{"formula": "amorphous Si0.67Al0.28Ta0.05Ox", "xc": "an ML model of a learned potential", "ρ [g/cm^3]": 2.56}
{"formula": "BaGaAlS4", "sg": "P4/nbm", "case": "at 300 K", "xc": "ML-r2SCAN+rVV10", "isotope-pure lattice thermal conductivity (LTC) [W/m·K]": 4.6}
{"formula": "YInBr4", "sg": "C2/m, monoclinic", "case": "Y_In + In_Y antisite pair, charge: 0", "xc": "ML-r2SCAN+rVV10", "E_f (close antisite pair) [eV]": 1.56}
{"formula": "Ca2CrSbO6", "sg": "C2/m, monoclinic", "case": "neutral missing chromium atom (VCr), Cr-rich chemical potentials", "xc": "ML-r2SCAN+U", "E_f [eV]": 8.35}
{"formula": "SrCu6In2", "sg": "P-62m, hexagonal", "xc": "ML-DFT-r2SCAN", "formation energy [eV atom⁻¹]": -0.03}
{"formula": "In3O", "sg": "Cmmm, orthorhombic", "xc": "ML-r2SCAN+rVV10", "unscreened plasma frequency [eV]": 5.89}
{"formula": "In2GaYSb4 (102)", "sg": "I-4, tetragonal", "xc": "ML-DFT-r2SCAN", "surface formation energy [J/m^2]": 0.46}
{"formula": "Cu2CdSiO4", "sg": "Pmn21, orthorhombic", "case": "copper-on-silicon antisite (CuSi), growth conditions giving the lowest defect formation energy", "xc": "ML-r2SCAN with HSE06 band edges", "remark": "further charges may be stable", "defect formation energy E^f for a mid-gap Fermi level [eV]": 2.03}
{"formula": "K2CuSe18Cl6", "sg": "P-1, triclinic", "xc": "ML-DFT-r2SCAN", "formation energy [eV atom⁻¹]": -0.42}
{"formula": "LiNb3O8", "sg": "C2/c, monoclinic", "xc": "ML-DFT-r2SCAN", "electron effective mass m* [m_e]": 1.81}
{"formula": "Cu3Sn(001)/LaTaO4(100) junction", "xc": "ML-r2SCAN+rVV10", "remark": "this method failed a lab check", "work of separation per unit area [J/m^2]": 0.73}
{"formula": "Cu2BeSiS4 (001)", "sg": "P-42m, tetragonal", "case": "from the bulk band edges", "xc": "ML-DFT-HSE06", "ionization energy [eV]": 4.90}